Surrogate-model predictions

Compound & Functional & Remark & Result \\
\hline
R-3m Ba2PCl(0001) on Pnma BaCu2S2(101) & surrogate r2SCAN+rVV10 & - & work per unit area to separate the interface into two free surfaces 0.44 J/m² \\
Al(001) on MgTiO3(10−14) (ilmenite structure) & surrogate r2SCAN+rVV10 & this method failed a lab check: a work of adhesion's change between two substrates & reversible work per unit area to separate the interface into two free surfaces 1 J/m² \\
Li(110)/PdP$_2$O$_6$(010) interface & surrogate r2SCAN+rVV10 & this method failed a lab check: work of separation & work per unit area to separate the interface into two free surfaces 1.96 J/m² \\
Pm-3m MgAu(100) on Cmce Ga(100) & surrogate r2SCAN+rVV10 & - & work per unit area to separate the interface into two free surfaces 1.75 J/m² \\
Hf$_2$S(10$\bar{1}$0)/TaSe$_3$(10$\bar{1}$) interface & surrogate r2SCAN+rVV10 & - & work per unit area to separate the interface into two free surfaces 1.95 J/m² \\
Au(100)/VFeSb(100) interface & surrogate r2SCAN+rVV10 & this method failed a lab check: work of separation & work per unit area to separate the interface into two free surfaces 2.67 J/m² \\
Fm-3m Cu(111) on Pm-3m LiTl(111) & surrogate r2SCAN+rVV10 & - & work per unit area to separate the interface into two free surfaces 1.85 J/m² \\
NbGa$_3$(001)/InN(11$\bar{2}$0) interface & surrogate r2SCAN+rVV10 & this method failed a lab check: work of separation & work per unit area to separate the interface into two free surfaces 2.02 J/m² \\
SrO(100)/trigonal GeO$_2$(10$\bar{1}$1) interface & surrogate r2SCAN+rVV10 & - & work per unit area to separate the interface into two free surfaces 1.53 J/m² \\
BiTi$_8$O$_7$(010)/Ag(111) interface & surrogate r2SCAN+rVV10 & - & work per unit area to separate the interface into two free surfaces 1.31 J/m² \\
LaH$_2$(110)/Pd(110) interface & surrogate r2SCAN+rVV10 & - & work per unit area to separate the interface into two free surfaces 3.52 J/m² \\
CrO$_2$(101)/PtSi(011) interface & surrogate r2SCAN+rVV10 & - & work per unit area to separate the interface into two free surfaces 2.44 J/m² \\
PtCoO$_2$(0001)/YPt$_3$(100) interface & surrogate r2SCAN+rVV10 & - & work per unit area to separate the interface into two free surfaces 4.88 J/m² \\
Os(0001) on NbSi2(11−21) (C40 structure) & surrogate r2SCAN+rVV10 & this method has passed no lab check, and failed one on pairs that react & reversible work per unit area to separate the interface into two free surfaces 5.02 J/m² \\
La$_2$BiO$_2$(101)/Cr$_2$AlC(0001) interface & surrogate r2SCAN+rVV10 & - & work per unit area to separate the interface into two free surfaces 2.23 J/m² \\
Ni$_3$Sn$_4$(001)/NiAl(111) interface & surrogate r2SCAN+rVV10 & - & work per unit area to separate the interface into two free surfaces 2.64 J/m² \\